Rough figures, taken from calculations and perturbed at random.

The solute energy difference (germanium interior minus silicon interior) obtained with approximate DFT-r2SCAN for Be in place of Ge or Si at the interface of Ge on Si(111) (1.95×10¹⁴ per cm²) is about -1.3 eV.
Turning to a GaS/WTeS van der Waals heterostructure (remark: this method failed a lab check: barrier for holes), the approximate r²SCAN+rVV10 with HSE06 band edges valence band offset E_v(bottom layer) − E_v(top layer) amounts to about 0.53 eV.
For reference, the approximate DFT-r2SCAN barrier to migration in the [0 1 0] direction for interstitial manganese diffusion in ordered crystalline IGZO (P2/m, No. 10, triply positive, unpaired electrons: 4) (remark: In r2SCAN a form with the displaced host atom further from the guest, or the host further rearranged, lies up to 0.1 eV below the lowest compact form) is about 1.05 eV.
In this work, the conduction band offset E_c(second layer) − E_c(first layer) for MgS/Hg0.6875Zn0.3125S on GaAs(001) at the approximate HSE06 + SOC level is -2.1 eV.
